- Ca2Pd2Sn (C2/c), (101) surface: ML-r²SCAN work function φ 3.5 eV
- TaPtSi (Pnma): ML-r²SCAN, quasi-harmonic to first order direction-averaged linear expansion coefficient αL(300 K) computed with the r2SCAN functional 7 ppm/K
- Y8PtBi5 (I-4): ML-r²SCAN+rVV10 plasma energy ħω_p 1.3 eV
- CaSi(BO3)2 (R-3), Ge on B's site, in the growth that favours it most: ML-r²SCAN with HSE06 band edges (remark: further charges may be stable) defect formation energy at mid-gap 2.1 eV
- Hf₈B₁₀Bi₃ (P6̄m2): ML-HSE predicted bandgap energy 0.0 eV
- film of FeB-type ZrGe (001) on α-Pt₂Si (101): ML-r²SCAN+rVV10 (remark: this method failed a lab check) interfacial work of separation 2.6 J/m^2
- ScAl₂Sb (P4/mmm), Sb–Al antisite pair, charge: 0: ML-r²SCAN site-exchange energy for two neighboring atoms 1.0 eV
- a-Zr₀.₇Sr₀.₃O₁.₇–1L-MoS₂ interface: ML-r²SCAN with hybrid band edges (remark: a learned potential made the glass; this method failed a lab check) electron barrier from MoS₂ into Zr₀.₇Sr₀.₃O₁.₇ 3.1 eV
- Rh₁₆SiC₄ (C2/m): ML-r²SCAN shear elastic modulus 102 GPa
- PtOsAu (P6̄2m), Os–Pt antisite pair, charge: 0: ML-r²SCAN site-exchange energy for two neighboring atoms 0.0 eV
- cadmium(II) iodide (CdI₂) (C2/m), (310) surface plane: ML-r²SCAN+rVV10 γ_surf 0.2 J/m^2
- SrCoNbO5 (C2/c), (001) surface, from the bulk band edges: ML-HSE IP 7.0 eV
- ZnCs₂Ge₃Te₂ (C2), neutral missing Te atom (v_Te), Te-rich: ML-r²SCAN E_form 2.3 eV
- ZrIr₃B₄ (P6₃/m), neutral missing Ir atom (v_Ir), Ir-rich: ML-r²SCAN E_form 2.3 eV
- LiSc₃AgF₁₁ (R3̄m): ML-r²SCAN+rVV10 enthalpy of formation -3.7 eV/atom
- SmBi₂O₄Br (P4/mmm), T = 300 K: ML-r²SCAN lattice thermal conductivity κ_pure of isotopically pure material 7 W/(m·K)
- ZnSrZr₂O₆ (I4mm): ML-r²SCAN enthalpy of formation -3.2 eV/atom
- glassy Ge₃₈Si₂₂Te₄₀: ML-r²SCAN (remark: a learned potential made the glass) ε(0) 20
- Ru(0001) on NaF(001) (rock salt structure): ML-r²SCAN+rVV10 with HSE06 band edges φBn 4.3 eV
- Ba₄Sc₃O₁₀ (I4/mmm), (103) surface plane: an ML model of the study of adsorption in HSE06+D4 (starting from r²SCAN's structures) HSE06-D4 Ead of F -0.3 eV
- glassy Mg₃₆Sb₃₁Se₃₃: ML-r²SCAN with HSE06's shift (remark: a learned potential made the glass; this method failed a lab check) predicted optical band gap (Tauc) 1.4 eV
- film of orthorhombic AlGaN₂ (100) [wurtzite (11-20)] on orthorhombic Ba₂ZnSb₂ (110): ML-r²SCAN+rVV10 (remark: this method failed a lab check) interfacial work of separation 0.8 J/m^2
- CuSc₇S₆ (R3̄): ML-r²SCAN predicted bandgap energy 0.0 eV
- NZP-type CdZr₄(PO₄)₆, missing O atom (v_O), in the growth environment that most promotes this defect: ML-r²SCAN with HSE06 band edges (remark: further charges may be stable) defect formation energy at mid-gap 1.8 eV
- scheelite-type CaZnF₄ (112) deposited on cubic Ho₂O₃ (110): ML-r²SCAN+rVV10 with HSE06 band edges (remark: 4f levels left out) hole barrier from CaZnF₄ into Ho₂O₃ -2.5 eV
- glassy N₄₃Ta₅₇ (mass density 2.565 g cm⁻³): ML-r²SCAN+rVV10 (remark: a learned potential made the glass) Young's modulus 282 GPa
- YPdAg (Cmcm): ML-r²SCAN predicted bandgap energy 0.0 eV
- glassy Ge₁₅Se₂₉Te₅₆: ML-r²SCAN+rVV10 (remark: a learned potential made the glass) Young's modulus 17 GPa
- glassy La₂₇Si₇₃: ML-r²SCAN+rVV10 (remark: a learned potential made the glass) Young's modulus 71 GPa
- TaMoN on GaP(001): ML-r²SCAN with HSE06 band edges (remark: this method failed a lab check) φBn 1.1 eV
- Sr₂YMnO₅ (P4/nmm), (001) surface plane, from the bulk band edges: ML-r²SCAN+U IP 3.5 eV
- CePd₂Sn₂ (P2₁/m), neutral missing Ce atom (v_Ce), Ce-rich: ML-r²SCAN E_form 3.8 eV